Estimates for ideal, clean interfaces

| compound | theory | remark | work of separation [J/m²] |
|---|---|---|---|
| D8m V$_5$Si$_3$(110) on top of hexagonal CdSe(10$\bar{1}$0) | surrogate r²SCAN+rVV10 | this method failed a lab check: work of separation | 1.9 |
| cubic PtSn$_2$(110) on top of cubic ZrN(100) | surrogate r²SCAN+rVV10 | - | 1.6 |
| orthorhombic HfSi$_2$(010) on top of cubic Laves phase LuIr$_2$(100) | surrogate r²SCAN+rVV10 | - | 4.9 |
| orthorhombic SnS(100) on top of trigonal CaMg$_2$N$_2$(0001) | surrogate r²SCAN+rVV10 | - | 0.6 |
| inverse perovskite Ti$_3$InN(100) on top of hexagonal KSnAs(10$\bar{1}$0) | surrogate r²SCAN+rVV10 | this method failed a lab check: work of separation | 1.9 |
| cubic ZrB$_{12}$(111) on top of hexagonal WN(0001) | surrogate r²SCAN+rVV10 | - | 6.8 |
| hexagonal WC(11$\bar{2}$0) on top of orthorhombic PtGe$_2$(010) | surrogate r²SCAN+rVV10 | - | 3 |
| hexagonal Ru(0001) on top of rhombohedral NaBiO$_3$(0001) | surrogate r²SCAN+rVV10 | this method failed a lab check: work of separation | 3.7 |
| tetragonal FePt(001) on top of ReO3-type ScF$_3$(100) | surrogate r²SCAN+rVV10 | this method failed a lab check: work of separation | 0.6 |
| hexagonal YSi$_2$(10$\bar{1}$0) on top of cubic AuZn(110) | surrogate r²SCAN+rVV10 | - | 2 |
| cubic SrPd$_2$(100) on top of cubic Cu$_3$NbS$_4$(100) | surrogate r²SCAN+rVV10 | this method failed a lab check: work of separation | 1.9 |
| Mo(110)/TiB(101) stack | surrogate r²SCAN+rVV10 | this method has passed no lab check, and failed one on pairs that react | 4.3 |